Estimates, from a fitted model

For each compound: ML-estimated band gap energy [eV]; ML-estimated indentation hardness [gigapascals]; ML-estimated formation energy [eV/atom]
Li5TlSe4 = 1.70 1.18 -1.1
K2Hg(GeSe3)2 = 2.08 1.30 -0.68
Y2CoRuO6 = 0.80 11.4 -2.6
K2Y2Sb2S9 = 2.07 1.62 -1.2
monoclinic Se0.1S0.9 (C2/c) = 2.38 0.64 -0.02
Rb3Ta3(LaO6)2 = 4.29 5.5 -3.1
Mg0.5Cd0.85Se0.15S0.5 = 1.80 1.59 -0.8
tetragonal Pb0.4Ca0.285Ba0.015Sr0.3MoO4 (I4_1/a) = 3.63 3.53 -2.3
GeSe0.25S0.75 = 1.46 1.45 -0.34
HoCl0.9I0.1O = 5.66 3.23 -3.4
Ba2ScGaS5 = 2.87 3.31 -2.0
cubic BaSc2S4 (Fd-3m) = 2.36 3.64 -2.3
SnH5CI2.83Cl0.17N2 = 1.63 1.07 -0.29
Ti4S0.54Pb2O8.46F2 = 2.77 4.79 -2.8
Sr4HfN4 = 1.68 5.2 -1.1
CuIn0.47Al0.53Se2 = 1.68 2.73 -0.66
Mg0.9Ca0.1As = 1.27 3.16 -0.67
Y2NiPdO6 = 1.59 10.5 -2.5
CdAgAs = 0.16 1.35 -0.08
In0.5Sb0.5Se = 0.78 1.12 -0.41
RbSmCdS3 = 3.07 1.79 -1.7
KSe2CsO4Cl2 = 4.30 1.03 -1.4
Kr0.99Nb0.01 = 10.81 0.261 -0.9
K2NdAsSe3 = 1.78 1.50 -1.4